Estimated by a model fitted to DFT

P63/mmc Co(10-10) on Cmcm BaPd(010) / ML-estimated r²SCAN+rVV10 / work of separation (WoS) 1.66 J m-2
pyrochlore Bi₂Ru₂O₇(110) covered by γ-Ni(110) / ML-estimated r²SCAN+rVV10 / work of separation (WoS) 2.41 J m-2
cubic YH₂(110) covered by hexagonal PdTe(0001) / ML-estimated r²SCAN+rVV10 / work of separation (WoS) 2.41 J m-2
tetragonal Sr₂TiO₄(001) covered by hexagonal WSe₂(0001) / ML-estimated r²SCAN+rVV10 / work of separation (WoS) 0.41 J m-2
cubic LaPt₂(110) covered by hexagonal Hf₅Al₃N(10-10) / ML-estimated r²SCAN+rVV10 / work of separation (WoS) 3.43 J m-2
Pb(111) on B-ended Ta2B(001) (CuAl2 structure) / ML-estimated r²SCAN+rVV10 (remark: this method has passed no lab check, and failed one on pairs that react) / interfacial cleavage energy 1.76 J m-2
rhombohedral NaRhO₂(10-14) covered by hexagonal LiPd(10-10) / ML-estimated r²SCAN+rVV10 (remark: this method failed a lab check: work of separation) / work of separation (WoS) 1.74 J m-2
Fd-3m LaNi2(100) on Pnma NiGe(001) / ML-estimated r²SCAN+rVV10 / work of separation (WoS) 2.98 J m-2
cubic Si(110) covered by orthorhombic LaGaO₃(100) / ML-estimated r²SCAN+rVV10 / work of separation (WoS) 2.03 J m-2
cubic RuAl(100) covered by hexagonal Hf(10-11) / ML-estimated r²SCAN+rVV10 / work of separation (WoS) 6.7 J m-2
rhombohedral GeSb₂Te₄(0001) covered by tetragonal WSi₂(101) / ML-estimated r²SCAN+rVV10 (remark: this method failed a lab check: work of separation) / work of separation (WoS) 0.82 J m-2
hexagonal Zn(0001) covered by C11b TaNi₂(001) / ML-estimated r²SCAN+rVV10 / work of separation (WoS) 3.18 J m-2